At the ML-DFT (r2SCAN) level, Zn3Sn3N4 (C2) shows a formation energy from the elements of 0.03 eV atom⁻¹.
According to an ML model of the study of adsorption in HSE06 (starting from r2SCAN's structures), the (110) surface of Mn3Hf4O (No. 123) has an oxygen adsorption energy calculated with the HSE06 hybrid functional of -2.96 eV.